At the ML-DFT-r2SCAN level, UPSe [P4/nmm] shows a plasma frequency of 3.42 eV.
At the ML-DFT-r2SCAN level, one copper and one zinc atom with their lattice sites swapped in La4Sc6Zn2Cu2TeSe12 [P3] (charge: 0) shows an energy to exchange two nearby atoms of -0.04 eV.
According to ML-HSEsol, MoTe5O18 [P-3] has an electronic permittivity of 4.54.
According to ML-r2SCAN+U, one titanium and one indium atom with their lattice sites swapped in InTiO3 [Pnma] (charge: 0) has an energy to exchange two nearby atoms of 0.60 eV.
According to ML-DFT-HSE06, CrYS4 [C2/m] has a predicted band gap of 0.00 eV.
At the ML-DFT-r2SCAN level, largely disordered Lu3Sr on amorphous HfO2 with 7 O/nm² between them (remark: a learned potential made the glass) shows a unrelaxed work of separation of 3.86 J/m².
At the ML-HSE06+SOC level, the interface of AlGaAs (31.25% Al) with SiGe (6.25% Ge), (001) orientation, at the in-plane lattice constant of GaAs (remark: this method failed a lab check) shows a hole barrier from the first layer into the second of -0.11 eV.
According to ML-DFT-HSE06, SiAsS2 [R-3] has a predicted band gap of 2.11 eV.
At the ML-r2SCAN+rVV10 level, one barium and one nickel atom with their lattice sites swapped in Ba2Ni [R-3m] (charge: 0) shows an energy to exchange two nearby atoms of 3.54 eV.
At the ML-r2SCAN+rVV10 level, Fm-3m Al(111) on I41/a BaMoO4(001) (remark: this method failed a lab check) shows a work of separation of 0.73 J/m².
According to ML-DFT-r2SCAN, a dilute Rh solute in W [Pm-3n] has a heat of solution from its element of -0.01 eV.
According to ML-r2SCAN with HSE06's shift, a-Zr0.68Nb0.32Ox (remark: a learned potential made the glass; this method failed a lab check) has a predicted Tauc gap of 4.38 eV.
At the ML-DFT-HSE06 level, the (20-1) surface of LiHoP4O12 [C2/c] (from the bulk band edges) (remark: 4f levels left out) shows an ionization potential of 10.52 eV.
According to ML-DFT-r2SCAN, Rb3KMg2Sn2 [Pm] has a shear modulus of 6.9 GPa.
At the ML-DFT-r2SCAN level, ScZr3P4 [P2/c] shows an energy of formation of -1.59 eV per atom.
At the ML-r2SCAN+rVV10 level, Mg2RbGaI6 [P21/m] shows a shear modulus of 8.8 GPa.
At the ML-r2SCAN+rVV10 level, monolayer ZrS2 contacted by Mo(111) shows a unrelaxed work of separation of 2.56 J/m².
According to an ML model of the study of a defect (r2SCAN, against HSE06's band edges), H_i in Tm3AlO6 [Cmc21] (remark: further charges may be stable) has a defect's formation energy in mid-gap, under the growth that favours it of 1.41 eV.
According to ML-r2SCAN+rVV10, the TiCoSb(110)/CrN(100) interface (remark: this method failed a lab check) has a work of separation of 2.12 J/m².
According to ML-DFT-HSE06, MgSi7N10 [Pc] has a predicted band gap of 5.34 eV.
At the ML-DFT-r2SCAN level, Er2Ir3Rh4Ge6 [R-3m] shows a shear modulus of 75 GPa.
At the ML-r2SCAN+rVV10 with HSE06 band edges level, Pb(111) on LiAlO2(100) (γ-LiAlO2 structure) shows an electron barrier of 2.32 eV.
According to ML-DFT-r2SCAN, Y2MgSnBi8O18 [P21212] has a mean lattice thermal conductivity with one isotope of each element at 300 K by the Boltzmann equation in r2SCAN of 1.46 W/(m K).
At the ML-DFT-r2SCAN level, Lu2Al2CuPdF12 [P4mm] shows a static permittivity of 8.3.
According to ML-DD-RSH-CAM, V_As in CaZn2As2 [Pnma] (remark: further charges may be stable) has a transition level above valence band (+1/0) of 0.57 eV.
According to ML-r2SCAN+rVV10, Sr2SnSe4 [Ama2] has a hole mass of 1.47 m_e.
According to ML-r2SCAN+rVV10, the HfB12(111)/YSe(100) interface (remark: this method failed a lab check) has a work of separation of 2.96 J/m².
According to ML-DFT-r2SCAN, a (010)-oriented surface of C11H8IN3O [P-1] has an ionization potential of 5.40 eV.
According to ML-HSE06+SOC, the interface of InAs with GaAsSb (12.5% Sb), (001) orientation, at the in-plane lattice constant of In0.5625Al0.4375As (remark: this method failed a lab check) has a hole barrier from the first layer into the second of -0.13 eV.
According to ML-DFT-r2SCAN, a-Si0.48Sn0.38W0.14Ox (remark: a learned potential made the glass) has a static dielectric constant of 7.6.
According to ML-r2SCAN on a learned potential's paths, O hopping between interstitial positions in Ta2O [P-3m1] (path: the easiest) has a migration barrier of 1.67 eV.
According to ML-DFT-r2SCAN, MnCuNi10Ir2Rh6 [Cmm2] has a plasma frequency of 3.68 eV.